Estimated by a model fitted to DFT

[surrogate HSE06 hybrid DFT] wurtzite ZnO [P63mc, #186], nearest-neighbor La_Zn–Ag_Zn pair (remark: shallow levels aren't counted): (+/0) donor level above the valence band = 0.76 eV
[ML-estimated HSE06 hybrid DFT] α-Al2O3, nearest-neighbor Li_Al–Li_Al pair (remark: shallow levels aren't counted): (2+/+) double donor level above the valence band = 0.39 eV
[ML-HSE06 hybrid DFT] 3C-SiC, nearest-neighbor N_C–Be_Si pair: pair binding energy (> 0 is attractive) for neutral pair from neutral constituents = 2.97 eV
[ML-predicted HSE06 hybrid DFT] A-La2O3, nearest-neighbor Si_O–Mo_La pair: pair binding energy (> 0 is attractive) for neutral pair from neutral constituents = 2.47 eV
[surrogate HSE06 hybrid DFT] beta-Ga2O3 [C2/m], Ge on Ga's site next to Zn on Ga's site (remark: shallow levels aren't counted): (2+/+) double donor level below the conduction band = 3.85 eV
[ML-HSE06 hybrid DFT] rutile TiO2 [P42/mnm, #136], nearest-neighbor Cr_i–Mg_Ti pair: pair binding energy (> 0 is attractive) for (Mg_Ti–Cr_i)[3+] from Mg_Ti[0] + Cr_i[3+] = 0.5 eV
[ML-estimated HSE06 hybrid DFT] 2H-WS2 [P63/mmc], Cl on S's site next to interstitial K: pair binding energy (> 0 is attractive) for (Cl_S–K_i)[0] from Cl_S[0] + K_i[+] + e⁻ = 0.06 eV
[estimated HSE06 hybrid DFT] alpha-Ge, nearest-neighbor Sn_Ge–K_Ge pair: pair binding energy (> 0 is attractive) for neutral pair from neutral constituents = 0.31 eV
[ML-predicted HSE06 hybrid DFT] diamond cubic Si, nearest-neighbor Ag_Si–Ag_Si pair: pair binding energy (> 0 is attractive) for neutral pair from neutral constituents = 1.71 eV
[estimated HSE06 hybrid DFT] β-Si3N4, nearest-neighbor O_i–C_i pair: pair binding energy (> 0 is attractive) for (C_i–O_i)[4−] from C_i[2−] + O_i[2−] = -0.89 eV
[ML-predicted HSE06 hybrid DFT] monoclinic ZrO2 [P21/c, #14], nearest-neighbor P_Zr–Ge_Zr pair (remark: shallow levels aren't counted): (+/−) transition level above the valence band = 3.56 eV
[estimated HSE06 hybrid DFT] monoclinic HfO2 [P21/c], interstitial Hf next to interstitial Ni (remark: shallow levels aren't counted): (3+/2+) triple donor level above the valence band = 3.64 eV
[ML-predicted HSE06 hybrid DFT] c-In2O3, nearest-neighbor Ti_In–Fe_In pair (remark: shallow levels aren't counted): (2+/+) double donor level above the valence band = 0.28 eV
[surrogate HSE06 hybrid DFT] hexagonal GaN, nearest-neighbor O_N–Nb_Ga pair: pair binding energy (> 0 is attractive) for (Nb_Ga–O_N)[+] from Nb_Ga[0] + O_N[+] = 0.29 eV
[ML-predicted HSE06 hybrid DFT] garnet Y3Al5O12, Se_i diffusion, 2+ charge state: migration barrier = 1.16 eV
[ML-predicted HSE06 hybrid DFT] zinc-blende Si0.5Ge0.5 [F-43m, #216], nearest-neighbor Pt_Si–P_Si pair, ordered alloy phase: pair binding energy (> 0 is attractive) for Fermi level at the conduction band minimum = 0.59 eV
[ML-predicted r2SCAN meta-GGA] LiTaO3 [R3c], S migration by the vacancy mechanism, rhombohedral, on O's site, paired with a vacancy of O, charge +2: migration barrier = 2.04 eV
[ML-predicted HSE06 hybrid DFT] 2H-AlN, nearest-neighbor Zn_Al–Sn_Al pair (remark: shallow levels aren't counted): (0/2−) transition level above the valence band = 4.97 eV
[surrogate HSE06 hybrid DFT] alpha-quartz GeO2 [P3121, #152], nearest-neighbor Ga_Ge–C_Ge pair (remark: shallow levels aren't counted): (0/−) acceptor level above the valence band = 1.87 eV
[estimated HSE06 hybrid DFT] zinc-blende GaP, nearest-neighbor Hf_Ga–F_P pair: pair binding energy (> 0 is attractive) for Fermi level in the middle of the gap = 0.77 eV
[ML-HSE06 hybrid DFT] α-SnO [P4/nmm], In on Sn's site next to Si on O's site: pair binding energy (> 0 is attractive) for Fermi level in the middle of the gap = 1.29 eV
[estimated HSE06 hybrid DFT] monoclinic ordered Hf0.5Zr0.5O2 [Pc, #7], nearest-neighbor Y_Zr–Na_Zr pair, ordered alloy phase (remark: shallow levels aren't counted): (−/2−) double acceptor level above the valence band = 1.26 eV
[ML-HSE06 hybrid DFT] monoclinic InGaZnO4 [P2/m, #10], nearest-neighbor P_O–Li_In pair, ordered alloy phase: pair binding energy (> 0 is attractive) for (Li_In–P_O)[5+] from Li_In[0] + P_O[5+] = 4.59 eV
[surrogate HSE06 hybrid DFT] cubic Y2O3 [Ia-3], Cl on O's site next to a vacancy of Y (remark: shallow levels aren't counted): (2+/+) double donor level above the valence band = 0.96 eV
[ML-HSE06 hybrid DFT] cubic ZnTe [F-43m, #216], nearest-neighbor Cu_i–Mo_Zn pair (remark: shallow levels aren't counted): (0/−) acceptor level above the valence band = 2.16 eV
[ML-HSE06 hybrid DFT] tetragonal HfSiO4 [I41/amd, #141], nearest-neighbor Sc_Hf–B_Si pair (remark: shallow levels aren't counted): (0/−) acceptor level above the valence band = 1.36 eV
[ML-estimated HSE06 hybrid DFT] zircon-type ZrSiO4, nearest-neighbor F_i–Ca_Si pair (remark: shallow levels aren't counted): (+/0) donor level above the valence band = 0.94 eV
[ML-HSE06 hybrid DFT] molybdenite (MoS2) [P63/mmc, #194], nearest-neighbor N_i–Ca_Mo pair: pair binding energy (> 0 is attractive) for (Ca_Mo–N_i)[−] from Ca_Mo[2−] + N_i[+] = 1.52 eV
[estimated HSE06 hybrid DFT] cubic MgO [Fm-3m, #225], nearest-neighbor Ni_i–Ti_Mg pair: pair binding energy (> 0 is attractive) for (Ti_Mg–Ni_i)[+] from Ti_Mg[+] + Ni_i[0] = 0.47 eV
[ML-predicted HSE06 hybrid DFT] rhombohedral LaAlO3 [R-3c, #167], nearest-neighbor F_O–C_La pair (remark: shallow levels aren't counted): (4+/3+) transition level above the valence band = 0.1 eV
[surrogate HSE06 hybrid DFT] tetragonal SrTiO3 [I4/mcm, #140], nearest-neighbor N_i–Cl_O pair (remark: shallow levels aren't counted): (2+/+) double donor level above the valence band = 1.87 eV
[ML-HSE06 hybrid DFT] CuAu-type In0.5Ga0.5As, nearest-neighbor Zn_Ga–Cu_Ga pair, ordered alloy phase (remark: shallow levels aren't counted): (−/2−) double acceptor level above the valence band = 0.28 eV